{"compound": "BaO(100) (Fm-3m)/Dy2O2Te(103) (I4/mmm) stack", "method": "ML-r2SCAN+rVV10 with HSE06 band edges", "remark": "4f levels left out", "valence band offset ΔEv (positive if lower in Dy2O2Te) [eV]": -1.90}
{"compound": "amorphous Al46Si30Ge20Mg4 oxide", "method": "ML-r2SCAN with HSE06's shift", "remark": "a learned potential made the glass; this method failed a lab check", "estimated Tauc gap energy ET [eV]": 5.13}
{"compound": "HfO2-SiO2-Al2O3 glass (37.1 mol% SiO2 and 12.4 mol% Al2O3, balance HfO2)", "method": "ML-r2SCAN+rVV10", "remark": "a learned potential made the glass", "modulus of elasticity [GPa]": 112}
{"compound": "tetragonal SrB2C2", "space_group": "I4/mcm", "method": "ML-hybrid DFT (HSE06)", "high-frequency dielectric constant": 10.4}
{"compound": "Na2Sn3S4", "space_group": "R-3m", "system": "(10-14) surface", "method": "ML-r2SCAN+rVV10", "E_surf [J m⁻²]": 0.32}
{"compound": "(121) monoclinic AgCu4Zn surface", "space_group": "Pm", "method": "ML-DFT (r2SCAN)", "WF [eV]": 4.68}
{"compound": "trigonal gadolinium oxysulfide", "space_group": "P-3m1", "method": "ML-r2SCANh", "high-frequency dielectric constant": 4.71}
{"compound": "cubic WZr3N6", "space_group": "Ia-3", "method": "ML-r2SCANh", "high-frequency dielectric constant": 9.9}
{"compound": "NbGe2(0001) (P6_222) on In2Si2O7(010) (C2/m)", "method": "ML-r2SCAN+rVV10 with HSE06 band edges", "remark": "this method failed a lab check", "n-type Schottky barrier [eV]": 1.08}
{"compound": "monoclinic Al3YCaO7", "space_group": "P2_1", "method": "ML-DFT (r2SCAN)", "estimated bandgap energy [eV]": 4.99}
{"compound": "rhombohedral AlSi2As", "space_group": "R3m", "system": "P substitutional on Si", "method": "ML-r2SCAN with HSE06 band edges", "remark": "further charges may be stable", "E(+1/0) - E_VBM [eV]": 1.29}
{"compound": "cubic nickel dioxide", "space_group": "Pa-3", "method": "ML-r2SCANh", "static k value": 12.2}